Estimates, from a fitted model

# ML-estimated Debye temperature Θ_D [K]; ML-estimated formation enthalpy [eV/atom]; ML-estimated rigidity modulus [GPa]; ML-estimated volume per atom [Å³]
ReEu2CaO6 is 394 -2.92 66 13.11
InNiFe2 is 297 -0.06 46.9 13.60
BaBi2 is 142 -0.76 17.0 36.5
Ni2Hf4O is 237 -1.15 68 15.68
Ni2ZnSb is 266 -0.25 40.5 13.81
Bi2OsTe (Im-3, No. 204) is 148 -0.05 27.1 26.5
In4CeTe3 is 173 -0.66 20.9 30.0
Ga4Al2Mn6Ca3Sb12 is 232 -0.43 24.2 25.5
DyNi0.74Bi1.73As0.03 is 184 -0.62 30.5 24.2
Hf2O7Sm2 is 459 -3.84 94 13.51
Zn2HN is 344 -0.12 32.4 12.33
SnH4Se2O10 (P2_1/c, No. 14) is 307 -1.06 17.4 11.75
Y5Al5Sn is 346 -0.64 44.8 23.7
PtIn3 is 213 -0.41 34.8 21.9
Hf2POs5B2 is 336 -0.61 145 13.14
Ir2Co3Mg (Fd-3m, No. 227) is 335 -0.11 82 13.56